# Approximate values from a learned model for real and hypothetical materials (not first-principles results)

compound & space group & system & functional & remark & result \\
\hline
Na$_{4}$In$_{3}$GaGe$_{4}$Se$_{16}$ & P$\bar{4}$ & - & ML-r2SCAN+rVV10 & - & effective mass of electrons 0.48 m_e \\
GaTiSbO$_{6}$ & P$\bar{1}$ & - & ML-r2SCAN & - & isotopically pure average lattice thermal conductivity at room temperature (r2SCAN, BTE) 10.0 W/mK \\
Mg2TaN3 & C2/m & interstitial Ta & ML-HSE06 & further charges may be stable & (+1/0) defect level above the top of the valence band 2.12 eV \\
W$_{3}$Co in contact with amorphous ZrO$_{2}$ & - & - & ML-r2SCAN & a learned potential made the glass; this method failed a lab check & effective work function 4.11 eV \\
Ti3P & Cmcm & (112) surface & ML-r2SCAN & - & surface energy 2.16 J m⁻² \\
NiAlSnGeN4 & I-4 & - & ML-r2SCAN & - & predicted bandgap energy 0.00 eV \\
Ca2Pd4InSb3 & P-4m2 & - & ML-r2SCAN & - & plasma energy 4.66 eV \\
ScZn$_{12}$Ga$_{3}$Au$_{4}$ (102) surface & P4/nmm & - & ML-RPBE & - & ΔE$_{ads}$(OH) at the RPBE level -1.03 eV \\
LaOBr(001) (matlockite type) with a CuZn(110) overlayer & - & - & ML-r2SCAN+rVV10 with HSE06 band edges & - & Schottky barrier Φ$_{n}$ 1.93 eV \\
Li2Cu13 & P-1 & (2-10) surface & ML-RPBE & - & oxygen adsorption energy calculated with the RPBE functional 0.07 eV \\
P-3m1 Ta2C(0001) on P6322 BaAl2O4(0001) & - & - & ML-r2SCAN+rVV10 & this method failed a lab check & ideal work of separation 2.15 J m⁻² \\
ZnPtF6 & R-3 & Fe on Zn's site & ML-r2SCAN with HSE06 band edges & further charges may be stable & (+1/0) defect level above the top of the valence band 2.28 eV \\
Ti$_{5}$Pd$_{4}$P$_{4}$ & Cmce & - & ML-r2SCAN, quasi-harmonic to first order & - & mean linear thermal expansion coefficient at room temperature from r2SCAN 10.6 ppm/K \\
RuSi & Pnma & - & ML-PBEsol & - & shear modulus 108 GPa \\
crystalline Nb$_{3}$ZrN$_{4}$ in contact with amorphous ZrO$_{2}$ & - & - & ML-r2SCAN & a learned potential made the glass; this method failed a lab check & effective work function 3.58 eV \\
Hf$_{5}$Si$_{3}$ on top of 3C-SiC(100) & - & - & ML-r2SCAN with HSE06 band edges & this method failed a lab check & Schottky barrier Φ$_{n}$ 0.42 eV \\
ClGaC$_{4}$O$_{8}$ & Cmcm & at 300 K & ML-r2SCAN & - & lattice thermal conductivity without isotope scattering 2.21 W/mK \\
Cr$_{5}$Sb$_{5}$Se$_{16}$ & P$\bar{1}$ & - & ML-r2SCAN+D4 & - & incompressibility 34.9 GPa \\
P$_{15}$H$_{22}$S$_{2}$ & P2$_{1}$ & - & ML-r2SCAN+rVV10 & - & hole effective mass 7.9 m_e \\
ScAl$_{2}$Sb$_{3}$ & Cc & - & ML-r2SCAN & - & shear modulus 19.8 GPa \\
BLaO$_{x}$ glass (B:La = 57:43) & - & - & ML-r2SCAN & a learned potential made the glass & zero-frequency dielectric constant 13.5 \\
KAg$_{7}$Ga$_{8}$Te$_{8}$Se$_{8}$ & P1 & - & ML-HSEsol & - & formation enthalpy -0.49 eV atom⁻¹ \\
Sr$_{2}$Ge$_{2}$S$_{5}$ & P2$_{1}$/c & - & ML-HSE06 & - & predicted bandgap energy 2.93 eV \\
PbO(001) (litharge type) with an In(101) overlayer & - & - & ML-r2SCAN+rVV10 with HSE06 band edges & - & Schottky barrier Φ$_{n}$ 0.74 eV \\